Learned estimates of DFT results for known or invented materials (not calculations):

We ran ML-r²SCAN+rVV10 on Sr9SiAs4P4 (#64) and found that its gap slope with pressure is -19 meV/GPa.
We ran ML-r²SCAN+U on Mg9Ge10O24 (#2) and found that its gap slope with pressure is 14 meV/GPa.
We ran ML-DFT-r2SCAN on CsVP2Se2O12 (P63) and found that its gap slope with pressure is 10 meV/GPa.
We ran ML-r²SCAN+U on La2NdRhO6 (#14) (remark: 4f levels left out) and found that its gap slope with pressure is 14 meV/GPa.
When Bi2(TeO3)3 (#14) is calculated with ML-DFT-r2SCAN, the gap slope with pressure is -26 meV/GPa.
When MgCo3GeO8 (#1) is calculated with ML-r²SCAN+U, the gap slope with pressure is -12 meV/GPa.
We ran ML-DFT-r2SCAN on Sr2PtHfO6 (#225) and found that its gap slope with pressure is 26 meV/GPa.
We ran ML-DFT-r2SCAN on Dy2SO6 (#15) (remark: 4f levels left out) and found that its gap slope with pressure is 18 meV/GPa.
When MnSn2(BS3)2 (#12) is calculated with ML-r²SCAN+U+rVV10, the gap slope with pressure is -154 meV/GPa.
When B3Si2O7(OH)3 (#2) is calculated with ML-DFT-r2SCAN, the gap slope with pressure is 89 meV/GPa.
When Ca3Co(TiO3)4 (#161) is calculated with ML-r²SCAN+U, the gap slope with pressure is -12 meV/GPa.
When AlZn2Ga3Te4S4 (#9) is calculated with ML-r²SCAN+rVV10, the gap slope with pressure is 44 meV/GPa.
When NiY2O4 (#227) is calculated with ML-DFT-r2SCAN, the gap slope with pressure is -7 meV/GPa.
We ran ML-DFT-r2SCAN on Li2AcAlS4 (#186) and found that its gap slope with pressure is -35 meV/GPa.
When Al2Ge2O5(OH)4 (P1) is calculated with ML-r²SCAN+rVV10, the gap slope with pressure is 39 meV/GPa.
We ran ML-DFT-r2SCAN on BaYAgSeS2 (#63) and found that its gap slope with pressure is -10 meV/GPa.
When SrFe(SiO3)2 (#2) is calculated with ML-r²SCAN+U, the gap slope with pressure is 3 meV/GPa.
When Al4As2Se3 (#36) is calculated with ML-r²SCAN+rVV10, the gap slope with pressure is -40 meV/GPa.
We ran ML-DFT-r2SCAN on FeAs2Se4 (#62) and found that its gap slope with pressure is 7 meV/GPa.
We ran ML-DFT-r2SCAN on Ca2Nb2O7 (#12) and found that its gap slope with pressure is 14 meV/GPa.
We ran ML-r²SCAN+rVV10 on Al2SrTiO6 (#8) and found that its gap slope with pressure is 9 meV/GPa.
When Zn3Sb2P4 (#2) is calculated with ML-r²SCAN+rVV10, the gap slope with pressure is -55 meV/GPa.
When SrZnF4 (#123) is calculated with ML-DFT-r2SCAN, the gap slope with pressure is 31 meV/GPa.